Output of a DFT surrogate for known or invented materials (not simulated directly):

ML-r²SCAN+rVV10 run on Si0.58Al0.34Ba0.08O1.295N0.304 glass (remark: a learned potential made the glass) finished: mass density (ρ) = 2.97 g/cc
ML-r2SCAN run on Cr2Ni9Pd (P4/mmm), (201) surface finished: surface energy σ = 2.20 J/m^2
ML-r²SCAN+rVV10 run on zinc silicon phosphide (No. 122), (0 0 1)-oriented surface finished: surface energy σ = 1.36 J/m^2
ML-r2SCAN run on Zn2SiS4 (I-42m), (100) surface finished: surface energy σ = 0.45 J/m^2